Values estimated by a neural network for known or invented materials (not calculations)

According to ML-r²SCAN, a dilute Pt solute in Ir (Fm-3m) has a heat of solution from its element of 0.3 eV.
According to ML-r²SCAN, an isolated Cu solute atom in platinum (Pt) (I-43m, no. 217) has a heat of solution from its element of -0.4 eV.
At the ML-r2SCAN+rVV10 level, a dilute Ir solute in Ag (P63/mmc) shows a heat of solution from its element of 1.6 eV.
At the ML-r²SCAN level, an isolated Au solute atom in aluminium (Al) shows a heat of solution from its element of -0.5 eV.
At the ML-r²SCAN level, an isolated Si solute atom in hafnium metal (Hf) (P6_3/mmc, no. 194) shows a heat of solution from its element of -0.6 eV.
According to ML-r²SCAN, an isolated Ga solute atom in molybdenum (Mo) has a heat of solution from its element of -0.2 eV.
According to ML-r2SCAN+rVV10, a dilute Se solute in Sb (R-3m) has a heat of solution from its element of -0.1 eV.
At the ML-r²SCAN level, an isolated Y solute atom in germanium (Ge) (I4_1/amd, no. 141) shows a heat of solution from its element of -0.5 eV.
At the ML-r2SCAN+rVV10 level, a dilute W solute in C (P63/mmc) shows a heat of solution from its element of 4.8 eV.
According to ML-r²SCAN, an isolated Zn solute atom in cobalt metal (Co) (Fm-3m, no. 225) has a heat of solution from its element of 0.1 eV.
At the ML-r²SCAN level, an isolated Zn solute atom in palladium (Pd) shows a heat of solution from its element of -1.5 eV.
At the ML-r²SCAN level, an isolated W solute atom in body-centered cubic elemental tantalum shows a heat of solution from its element of -0.2 eV.
At the ML-r²SCAN level, an isolated Si solute atom in wolfram (W) shows a heat of solution from its element of 0.5 eV.
At the ML-r2SCAN+rVV10 level, an isolated In solute atom in arsenic (As) (R-3m, no. 166) shows a heat of solution from its element of 0.4 eV.
According to ML-r²SCAN, an isolated Ga solute atom in bcc elemental chromium has a heat of solution from its element of -0.2 eV.
According to ML-r²SCAN, an isolated Ag solute atom in elemental rhodium (Rh) has a heat of solution from its element of 1.1 eV.
According to ML-r²SCAN, an isolated Fe solute atom in zirconium (Zr) (P6/mmm, no. 191) has a heat of solution from its element of 1.0 eV.